{"formula": "Li₃Nb₄Ru₃TeGe₄", "sg": "P4̄3m, cubic", "xc": "ML-HSE06", "predicted band gap [eV]": 0.0}
{"formula": "RuAl(110) on PbWO4(001) (scheelite structure)", "xc": "ML-r2SCAN+rVV10 with HSE06 band edges", "n-type barrier height [eV]": 1.5}
{"formula": "ScMg2Rh", "sg": "Cmcm", "xc": "ML-r2SCAN+rVV10", "modulus of rigidity [GPa]": 27}
{"formula": "C", "sg": "P6₃/mmc, hexagonal", "case": "Cu at infinite dilution", "xc": "ML-r2SCAN+rVV10", "E_sol relative to the pure solute element [eV]": 6.9}
{"formula": "Zr–Sr–Ta–O glass (26.3 at.% Zr, 5.2 at.% Sr, 3.1 at.% Ta and 65.5 at.% O)", "xc": "ML-r2SCAN+rVV10", "remark": "a learned potential made the glass", "elastic modulus [GPa]": 117}
{"formula": "Cu(OH)Br", "sg": "P4₁2₁2, tetragonal", "xc": "ML-r2SCANh", "high-frequency relative permittivity": 4.1}
{"formula": "Nb₂Mo₃O₁₄ (010) surface", "sg": "Cm, monoclinic", "xc": "ML-r2SCAN+rVV10", "IP [eV]": 7.5}
{"formula": "Na₂MoS₄", "sg": "Pnma, orthorhombic", "xc": "ML-r2SCAN+rVV10", "electron effective mass [m_0]": 1.6}